Mg2Pt3O8 (C2/m, monoclinic) was studied in ML-r²SCAN, quasi-harmonic to first order, where its r²SCAN orientation-averaged coefficient of linear thermal expansion at room temperature equals 5.2 ×10⁻⁶ K⁻¹.
NaTh2W2Ge2N2 (P-3m1, trigonal) was studied in ML-r²SCAN+rVV10, where its E_form equals -0.80 eV/atom.
Within ML-HSE06 hybrid DFT, Na2SCl6 (Fm-3m, cubic) is found to have a predicted VBM–CBM gap of 2.92 eV.
a Hg0.375Zn0.3125Mg0.3125S0.4375Se0.3125Te0.25/In0.75Al0.0625Ga0.1875As0.875Sb0.125 heterostructure grown on InAs(110) was studied in ML-HSE06+SOC (remark: this method failed a lab check), where its conduction band discontinuity ΔE_c (positive if higher in the second layer) equals -0.21 eV.